Machine-learning estimates, not calculations

Formula, Symmetry, System, Method, Result
4H-carborundum, "P6_3mc, #186", fluorine–hafnium defect pair (F_C–Hf_Si), ML-estimated HSE06, pair binding energy (positive = bound) for F_C (q = -1) + Hf_Si (q = 0) -> (F_C–Hf_Si) (q = -1) 1.95 eV
HfSiO4, I41/amd, W on Si's site next to interstitial Mn, ML-predicted HSE06, pair binding energy (positive = bound) for W_Si (q = +2) + Mn_i (q = +1) -> (W_Si–Mn_i) (q = +3) -0.38 eV
2H-aluminium nitride, -, sodium–nitrogen defect pair (Na_Al–N_i), estimated HSE06, pair binding energy (positive = bound) for EF at midgap 1.39 eV
sapphire (aluminum(III) oxide), -, iron–sodium defect pair (Fe_Al–Na_Al), estimated HSE06, pair binding energy (positive = bound) for Fe_Al (q = +2) + Na_Al (q = +1) -> (Fe_Al–Na_Al) (q = +3) -0.02 eV
diamond cubic elemental silicon, "Fd-3m, #227", carbon–phosphorus defect pair (C_Si–P_Si), ML-HSE06, pair binding energy (positive = bound) for C_Si (q = 0) + P_Si (q = +1) + e⁻ -> (C_Si–P_Si) (q = 0) -0.09 eV
monoclinic zirconium(IV) oxide, -, lutetium–iron defect pair (Lu_Zr–Fe_i), ML-estimated HSE06, pair binding energy (positive = bound) for Lu_Zr (q = -1) + Fe_i (q = +3) -> (Lu_Zr–Fe_i) (q = +2) 0.83 eV
rhombohedral LaAlO3, R-3c, Li on Al's site next to interstitial Ni, ML-estimated HSE06, pair binding energy (positive = bound) for neutral defects 5.48 eV
monoclinic hafnium(IV) oxide, "P2_1/c, #14", tantalum–tungsten defect pair (Ta_Hf–W_Hf), ML-estimated HSE06, pair binding energy (positive = bound) for Ta_Hf (q = -1) + W_Hf (q = -1) + e⁻ -> (Ta_Hf–W_Hf) (q = -3) 0.18 eV
alpha-gallium mononitride, -, hafnium replacing gallium adjacent to vanadium at an interstitial site, ML-predicted HSE06, pair binding energy (positive = bound) for Hf_Ga (q = +1) + vanadium_i (q = 0) + e⁻ -> (Hf_Ga–vanadium_i) (q = 0) 0.59 eV
β-trisilicon tetranitride, "P6_3/m, #176", indium–vacancy defect pair (In_Si–V_Si), ML-HSE06, pair binding energy (positive = bound) for In_Si (q = -1) + V_Si (q = -1) -> (In_Si–V_Si) (q = -2) 0.22 eV
indium gallium zinc oxide, "P2/m, #10", "barium–oxygen defect pair (Ba_Zn–O_i), an ordered alloy", ML-estimated HSE06, pair binding energy (positive = bound) for Ba_Zn (q = 0) + O_i (q = +1) -> (Ba_Zn–O_i) (q = +1) 0.4 eV
wurtzite ZnO, P63mc, Ta on Zn's site next to interstitial Cr, ML-HSE06, pair binding energy (positive = bound) for Ta_Zn (q = +1) + Cr_i (q = 0) -> (Ta_Zn–Cr_i) (q = +1) 0.66 eV
α-quartz SiO2, P3221, Ba on Si's site next to interstitial Fe, surrogate HSE06, pair binding energy (positive = bound) for EF at the VBM 0.5 eV
zinc-blende SiGe, F-43m, "N on Ge's site next to a vacancy of Ge, an ordered alloy", estimated HSE06, pair binding energy (positive = bound) for EF at the CBM 0.69 eV
rutile titanium(IV) oxide, -, vacancy–lithium defect pair (V_Ti–Li_i), ML-predicted HSE06, pair binding energy (positive = bound) for EF at midgap 0.91 eV
HfZrO4, Pc, "Cd on Zr's site next to Lu on Zr's site, an ordered alloy", estimated HSE06, pair binding energy (positive = bound) for neutral defects 0.67 eV
monoclinic gallium sesquioxide, -, molybdenum–lithium defect pair (Mo_Ga–Li_i), ML-predicted HSE06, pair binding energy (positive = bound) for neutral defects 0.08 eV
quartz-type germanium(IV) oxide, -, tantalum–vacancy defect pair (Ta_Ge–V_Ge), ML-HSE06, pair binding energy (positive = bound) for Ta_Ge (q = +1) + V_Ge (q = 0) + h⁺ -> (Ta_Ge–V_Ge) (q = +2) 2.23 eV
zinc-blende cadmium(II) telluride, -, silicon–hydrogen defect pair (Si_Te–H_i), estimated HSE06, pair binding energy (positive = bound) for Si_Te (q = 0) + H_i (q = +1) -> (Si_Te–H_i) (q = +1) 1.02 eV
ZB gallium monoarsenide, -, aluminum–nitrogen defect pair (Al_Ga–N_As), estimated HSE06, pair binding energy (positive = bound) for EF at the CBM 0.27 eV
zinc-blende InP, F-43m, Be on In's site next to Ti on In's site, estimated HSE06, pair binding energy (positive = bound) for neutral defects 1.29 eV